Neural-network predictions for materials that may not exist (not simulated directly):

[ML-r2SCAN] BBaCuS₃ (space group C2/m): vibrational free energy (200 K) = 23.7 meV/atom
[ML-r2SCAN] BCa₂Ga₂Ge₂ (space group C2/m): least unscreened plasma energy over polarisations = 2.23 eV